Machine-learning estimates, not calculations

Cu(001) coating on Sn-terminated SrSnO3(010); surrogate r²SCAN+rVV10 (remark: this method failed a lab check: a work of adhesion's change between two substrates); separation work: 1.7 J m-2
Pm-3m FeCo(110) on P3121 BeF2(10-10); surrogate r²SCAN+rVV10 (remark: this method failed a lab check: work of separation); ideal work of separation (W_sep): 0.7 J m-2
film of Ag2F(01-11) on NbB2(0001); surrogate r²SCAN+rVV10; ideal work of separation (W_sep): 3.2 J m-2
I4/mmm Sr4As2O(001) on P63mc AlN(10-10); surrogate r²SCAN+rVV10; ideal work of separation (W_sep): 1.9 J m-2
film of Fe(110) on Ba2BiSbO6(0001); surrogate r²SCAN+rVV10 (remark: this method failed a lab check: work of separation); ideal work of separation (W_sep): 0.6 J m-2
film of ScNi2(111) on Y2C(0001); surrogate r²SCAN+rVV10; ideal work of separation (W_sep): 3.2 J m-2
Fd-3m LiGa(111) on Pm-3m TiIr3(110); surrogate r²SCAN+rVV10; ideal work of separation (W_sep): 3.6 J m-2
film of HfGe2(010) on rhombohedral GeTe(11-20); surrogate r²SCAN+rVV10 (remark: this method failed a lab check: work of separation); ideal work of separation (W_sep): 1.4 J m-2
film of NbTe2(10-1) on Ru(0001); surrogate r²SCAN+rVV10; ideal work of separation (W_sep): 1.8 J m-2
film of monoclinic MoO2(100) on Pd2Si(11-21); surrogate r²SCAN+rVV10; ideal work of separation (W_sep): 1.7 J m-2
film of TiB(101) on AlB2(0001); surrogate r²SCAN+rVV10; ideal work of separation (W_sep): 5.4 J m-2
film of Sb(01-15) on V8N(100); surrogate r²SCAN+rVV10; ideal work of separation (W_sep): 2.8 J m-2
film of LaSe(100) on SiS2(010); surrogate r²SCAN+rVV10 (remark: this method failed a lab check: work of separation); ideal work of separation (W_sep): 0.4 J m-2
film of cubic CdSe(100) on Ba2PbO4(001); surrogate r²SCAN+rVV10; ideal work of separation (W_sep): 0.8 J m-2
film of La2O2Se(0001) on SrGd2O4(100); surrogate r²SCAN+rVV10; ideal work of separation (W_sep): 0.6 J m-2
Fd-3m LiZn(100) on Fm-3m Ag(111); surrogate r²SCAN+rVV10; ideal work of separation (W_sep): 1.8 J m-2